ML estimates for materials that may not exist

ML-r2SCAN predicts that B2 O6 Sr1 Y1 (space group C2/c) has a largest principal plasma frequency of 1.09 eV.

ML-r2SCAN gives intermetallic Ca3YIn2 (space group Pmc21) a √⟨v_F²⟩ of 2.28 ×10⁵ m/s.